Predictions of a model fitted to DFT for materials that may not exist (not simulated directly)

Calculations on RhPtCuSn (F-43m) with ML-r2SCAN yield a sunlight absorbed by an opaque piece of 40.9 %.
Calculations on Y3HfBe9Tl3B4 (C2/m) with ML-r2SCAN yield a sunlight absorbed by an opaque piece of 45.3 %.
Calculations on SrBaPd2 (Amm2) with ML-r2SCAN yield a sunlight absorbed by an opaque piece of 51.9 %.
With ML-r2SCAN, we obtain for RhBe2 (P63/mmc) a sunlight absorbed by an opaque piece of 38.5 %.
Calculations on Ca4AcIr (I4/m) with ML-r2SCAN yield a sunlight absorbed by an opaque piece of 41.0 %.
Calculations on HfGe5Bi4 (P4/mmm) with ML-r2SCAN yield a sunlight absorbed by an opaque piece of 24.9 %.
Calculations on Zr5Rh2In4 (Pbam) with ML-r²SCAN+rVV10 yield a sunlight absorbed by an opaque piece of 43.0 %.
Calculations on YMgPd5Si2 (I4/mmm) with ML-r2SCAN yield a sunlight absorbed by an opaque piece of 39.7 %.
With ML-r2SCAN, we obtain for Sr2LiAl3ZnPd3 (R-3m) a sunlight absorbed by an opaque piece of 28.8 %.
With ML-r2SCAN, we obtain for BaGaGe (P63/mmc) a sunlight absorbed by an opaque piece of 57.3 %.
Calculations on Pt6SiAs (R3) with ML-r2SCAN yield a sunlight absorbed by an opaque piece of 42.8 %.
With ML-r2SCAN, we obtain for CaPdAs (I41md) a sunlight absorbed by an opaque piece of 51.8 %.